Surrogate-model predictions

Within ML-predicted r2SCAN+rVV10, a tetragonal Sn (100)/chalcopyrite MgGeP2 (110) junction (remark: this method failed a lab check: work of separation) is found to have an ideal work of separation (W_sep) of 0.82 J/m^2.